Formula  Symmetry  Method  Result
1L-WSSe (Se side down) contacted by vanadium nitride (100)  -  ML-r2SCAN+rVV10  work per unit area to rigidly separate the interface 0.5 J m⁻²
Rh₈LaSrSe₁₆  I4/mcm  ML-r²SCAN  modulus of rigidity (G) 36 GPa